Machine-learning estimates, not calculations

Compound  Space group  Case  Functional  Remark  Result
sapphire (Al2O3)  -  Ge substituting for Al next to W substituting for Al  ML-HSE06  shallow levels aren't counted  (2+/+) CTL above the VBM 4.79 eV
CaF2  Fm-3m  Mo migration by the interstitial mechanism, fluorite-type, charge 0  estimated r2SCAN  -  migration barrier 1.28 eV
bixbyite In2O3  -  F substituting for O next to Ga substituting for O  ML-estimated HSE06  -  pair binding energy (F_O (q = +1) + Ga_O (q = 0) -> (F_O–Ga_O) (q = +1), positive means attraction) 0.4 eV
zinc(II) oxide (ZnO)  -  boron–vacancy pair moving on the zinc sublattice, 1- charge state  surrogate HSE06  -  migration barrier 2.08 eV
ordered Si0.5Ge0.5  F-43m  interstitial Co (Co_i) diffusion, ordered zinc-blende, +1 charge state  ML-estimated HSE06  -  migration barrier 0.62 eV
wurtzite GaN  -  Hf substituting for Ga next to an interstitial F atom  ML-HSE06  shallow levels aren't counted  (2+/+) CTL below the CBM 2.99 eV
h-BN  P63/mmc  Mo substituting for B next to an interstitial F atom  surrogate HSE06  -  pair binding energy (Fermi energy at mid-gap, positive means attraction) 2.4 eV
anatase TiO2  -  Ga substituting for Ti next to an interstitial C atom  estimated HSE06  -  pair binding energy (neutral defects, positive means attraction) 3.3 eV
low quartz (SiO2)  -  Hf substituting for Si next to an interstitial N atom  estimated HSE06  shallow levels aren't counted  (0/-) CTL above the VBM 3.76 eV
tetragonal TiSrO3  -  Be substituting for Sr next to a Sr vacancy  ML-estimated HSE06  shallow levels aren't counted  (0/2-) CTL above the VBM 0.68 eV
4H-SiC  -  Sb substituting for Si next to Te substituting for Si  ML-predicted HSE06  -  pair binding energy (Sb_Si (q = +1) + Te_Si (q = +1) -> (Sb_Si–Te_Si) (q = +2), positive means attraction) -0.47 eV
diamond cubic Si  Fd-3m  Be at a substitutional site next to Sb at a substitutional site  ML-estimated HSE06  -  pair binding energy (Fermi energy at mid-gap, positive means attraction) 1.14 eV
wurtzite AlN  -  B substituting for Al next to W substituting for Al  estimated HSE06  shallow levels aren't counted  (+/0) CTL below the CBM 1.69 eV
ZnTe  F-43m  interstitial H (H_i) diffusion, zinc-blende, -1 charge state  ML-predicted r2SCAN  -  migration barrier 0.85 eV
ZrSiO4  I41/amd  La migration by the interstitial mechanism, zircon-type, charge +3  ML-HSE06  -  migration barrier 0.64 eV
HfO2  Pca21  Ti substituting for Hf next to an interstitial vanadium atom  surrogate HSE06  -  pair binding energy (Fermi energy at the conduction band edge, positive means attraction) -0.35 eV
monoclinic ZrO2  P21/c  La on Zr's site next to interstitial Cl  ML-predicted HSE06  shallow levels aren't counted  (+/0) CTL above the VBM 0.95 eV
rhombohedral perovskite AlLaO3  -  Be substituting for La next to Br substituting for O  ML-predicted HSE06  -  pair binding energy (Fermi energy at mid-gap, positive means attraction) 1.35 eV
ZnGaInO4  P2/m  W substituting for In next to Y substituting for Zn, ordered alloy  surrogate HSE06  shallow levels aren't counted  (3+/2+) CTL above the VBM 2.32 eV
GaSb  F-43m  interstitial Sn (Sn_i) diffusion, zinc-blende, +2 charge state  estimated r2SCAN  -  migration barrier 1.18 eV
ordered Hf0.5Zr0.5O2  Pc  Ca substituting for Zr next to an interstitial Li atom, ordered alloy  ML-predicted HSE06  shallow levels aren't counted  (+/-) CTL below the CBM 4.56 eV
SnO2  P42/mnm  Cr migration by the interstitial mechanism, rutile, charge +6  ML-estimated r2SCAN  -  migration barrier 1.09 eV
zinc-blende GaAs  -  N substituting for As next to Ta substituting for Ga  ML-predicted HSE06  -  pair binding energy (N_As (q = 0) + Ta_Ga (q = +2) -> (N_As–Ta_Ga) (q = +2), positive means attraction) -0.07 eV
CuAu-I ordered In0.5Ga0.5As  -  Fe substituting for Ga next to W substituting for In, ordered alloy  surrogate HSE06  shallow levels aren't counted  (+/0) CTL above the VBM 0.4 eV